Machine-learning estimates, not calculations

Within ML-HSE06, a vacancy of Al next to a vacancy of Al in zinc-blende AlAs (F-43m) (remark: shallow levels aren't counted) is found to have a transition level above valence band (-1/-2) of 1.05 eV. A V_N-Ba_Ga pair in hexagonal gallium(III) nitride was studied in surrogate HSE06 (remark: shallow levels aren't counted), where its transition level above valence band (+1/0) equals 1.13 eV. A C_i-Cl_As pair in zinc-blende gallium(III) arsenide was studied in estimated HSE06 (remark: shallow levels aren't counted), where its transition level above valence band (+2/+1) equals 0.36 eV. A Li_Y-F_O pair in cubic yttrium(III) oxide was studied in surrogate HSE06 (remark: shallow levels aren't counted), where its transition level above valence band (+2/+1) equals 0.55 eV. Within ML-predicted HSE06, a Si_C-Ni_Si pair in 4H-carborundum (P63mc, hexagonal) (remark: shallow levels aren't counted) is found to have a transition level above valence band (-1/-2) of 2.58 eV. A Ca_Hf-C_Hf pair in baddeleyite-type hafnium dioxide was studied in surrogate HSE06 (remark: shallow levels aren't counted), where its transition level above valence band (+2/+1) equals 0.48 eV. Within ML-estimated HSE06, Be on Ge's site next to Mg on Ge's site in alpha-quartz GeO2 (P3121) (remark: shallow levels aren't counted) is found to have a transition level above valence band (-3/-4) of 4.69 eV. Within ML-estimated HSE06, Mn on Al's site next to a vacancy of Al in α-Al2O3 (R-3c) (remark: shallow levels aren't counted) is found to have a transition level above valence band (+2/+1) of 0.55 eV. A K_i-V_Hf pair in HfZrO4 (hafnium zirconate) (Pc, monoclinic) (an ordered alloy) was studied in surrogate HSE06 (remark: shallow levels aren't counted), where its transition level above valence band (+1/0) equals 1.36 eV. Be on Al's site next to Si on N's site in wurtzite AlN (P63mc) was studied in estimated HSE06 (remark: shallow levels aren't counted), where its transition level above valence band (+4/+2) equals 0.95 eV. Within ML-estimated HSE06, a F_i-W_La pair in rhombohedral lanthanum aluminum oxide (R-3c, rhombohedral) (remark: shallow levels aren't counted) is found to have a transition level above valence band (+3/+2) of 0.24 eV. A Cu_i-S_O pair in baddeleyite (zirconium oxide) was studied in ML-estimated HSE06 (remark: shallow levels aren't counted), where its transition level above valence band (+2/+1) equals 2.21 eV. N on O's site next to interstitial H in wurtzite BeO (P63mc) was studied in ML-HSE06 (remark: shallow levels aren't counted), where its transition level above valence band (+1/0) equals 0.56 eV. Interstitial C next to interstitial Ni in Cu2O (Pn-3m) was studied in estimated HSE06 (remark: shallow levels aren't counted), where its transition level above valence band (+2/+1) equals 0.14 eV. Within ML-predicted HSE06, a Re_Si-O_N pair in beta-trisilicon tetranitride (P63/m, hexagonal) (remark: shallow levels aren't counted) is found to have a transition level above valence band (-2/-3) of 5.32 eV. A vacancy of O next to interstitial F in bixbyite In2O3 (Ia-3) was studied in ML-estimated HSE06 (remark: shallow levels aren't counted), where its transition level above valence band (+2/+1) equals 0.15 eV. Within ML-predicted HSE06, F on O's site next to interstitial N in wurtzite ZnO (P63mc) (remark: shallow levels aren't counted) is found to have a transition level above valence band (+2/+1) of 0.36 eV. Within estimated HSE06, a Zn_Si-Sb_Si pair in sinoite (disilicon dinitride oxide) (remark: shallow levels aren't counted) is found to have a transition level above valence band (+1/0) of 0.48 eV. An O_i-Ca_Ga pair in InGaZnO4 (indium gallium zinc oxide) (P2/m, monoclinic) (an ordered alloy) was studied in estimated HSE06 (remark: shallow levels aren't counted), where its transition level above valence band (0/-1) equals 1.38 eV. Within estimated HSE06, a V_W-Sr_W pair in 2H-tungsten(IV) selenide (remark: shallow levels aren't counted) is found to have a transition level above valence band (-2/-3) of 1.39 eV. A H_i-C_i pair in quartz (silicon dioxide) (P3221, trigonal) was studied in ML-estimated HSE06 (remark: shallow levels aren't counted), where its transition level above valence band (+3/+1) equals 1.09 eV. A K_i-Al_C pair in cubic diamond (carbon) was studied in ML-predicted HSE06 (remark: shallow levels aren't counted), where its transition level above valence band (+1/0) equals 0.48 eV. Within ML-HSE06, Hf on Ca's site next to Zr on Ca's site in CaF2 (Fm-3m) (remark: shallow levels aren't counted) is found to have a transition level above valence band (0/-1) of 8.79 eV. Re on B's site next to W on B's site in BN (F-43m) was studied in ML-HSE06 (remark: shallow levels aren't counted), where its transition level above valence band (+4/+3) equals 1.29 eV. Within ML-estimated HSE06, Ag on Cd's site next to a vacancy of Cd in zinc-blende CdTe (F-43m) (remark: shallow levels aren't counted) is found to have a transition level above valence band (-2/-3) of 0.93 eV. Within estimated HSE06, a H_i-Co_i pair in MgO (magnesia) (Fm-3m, cubic) (remark: shallow levels aren't counted) is found to have a transition level above valence band (-1/-2) of 6.5 eV. A Li_i-Bi_Si pair in elemental silicon-I was studied in ML-HSE06 (remark: shallow levels aren't counted), where its transition level above valence band (+2/+1) equals 0.78 eV. Within ML-HSE06, a Be_i-Ge_In pair in cubic indium(III) phosphide (F-43m, cubic) (remark: shallow levels aren't counted) is found to have a transition level above valence band (+3/+1) of 0.78 eV. Within surrogate HSE06, a vacancy of O next to interstitial Be in beta-Ga2O3 (C2/m) (remark: shallow levels aren't counted) is found to have a transition level above valence band (+2/0) of 3.98 eV. Within ML-predicted HSE06, Ba on Mo's site next to Si on Mo's site in 2H-MoS2 (P63/mmc) (remark: shallow levels aren't counted) is found to have a transition level above valence band (-1/-2) of 0.71 eV.